## double-layer PbBi$_2$Te$_2$S$_2$
ML-r2SCAN+rVV10 results
remark: this method failed a lab check
separation energy per unit area: 0.291 J m-2

## Ra3 S4 Zn1 (P$\bar{4}$3m)
ML-HSE06 hybrid DFT results
predicted bandgap energy: 2.71 eV

## B8 C2 Ga1 Sc3 Tc2 Ti2 (P$\bar{6}$m2)
ML-r2SCAN+rVV10 results
predicted bandgap energy: 0.00 eV

## amorphous SiO2/HfO2 with an oxide layer of 75% Ge and 25% Ba
ML-r2SCAN meta-GGA results
remark: a learned potential made the glass; this method failed a lab check; the HfO2 is largely crystalline
gate threshold voltage shift: -0.517 V

## Zn(0001) on Li2SiO3(100) (lithium metasilicate structure)
ML-r2SCAN+rVV10 results
remark: this method failed a lab check
interface separation energy: 0.42 J m-2

## PdZn on H-terminated diamond(111)
ML-r2SCAN with HSE06 band edges results
remark: this method failed a lab check
Schottky barrier Φ$_n$: 4.72 eV

## sodium orthoniobate (P2/c)
ML-r2SCAN meta-GGA results
static dielectric constant ε$_0$: 12.7

## Ag2 Cd1 S1 Se3 Sn1 (Cm), tungsten-on-tin substitution
ML-r2SCAN+rVV10 with HSE06 band edges results
remark: further charges may be stable
donor level (1+/0) above E$_v$: 0.67 eV

## erbium niobate(1 1 0) (I4$_1$/amd), from the bulk band edges
ML-HSE06 hybrid DFT results
remark: 4f levels left out
valence band maximum below the vacuum level: 9.01 eV

## crystalline Ni$_3$Mo/a-Al$_2$O$_3$ interface
ML-r2SCAN meta-GGA results
remark: a learned potential made the glass; this method failed a lab check
effective gate work function φ$_m$,eff: 4.60 eV

## Hf (0001) contact to PtS$_2$ monolayer
ML-r2SCAN+rVV10 with HSE06 band edges results
remark: this method failed a lab check
Schottky barrier Φ$_n$: 1.85 eV

## B1 Ba2 Pd6 Sn1(01$\bar{1}$5) (R$\bar{3}$m)
ML-RPBE results
energy of oxygen adsorption with the revised Perdew–Burke–Ernzerhof (RPBE) functional: -0.50 eV

## Ge1 Sb3 Te6 (R$\bar{3}$m)
ML-r2SCAN+rVV10 results
incompressibility: 32.5 GPa

## CaLaGe3 (Fddd)
ML-r2SCAN meta-GGA results
predicted bandgap energy: 0.00 eV

## H4 Li5 S12 Sc3(0 1 0) (P222)
ML-r2SCAN meta-GGA results
valence band maximum below the vacuum level: 5.32 eV

## Ag2 Ga2 Se3 Te1 (C2), tellurium vacancy defect
ML-r2SCAN+rVV10 with HSE06 band edges results
remark: further charges may be stable
acceptor level (0/1−) above E$_v$: 0.92 eV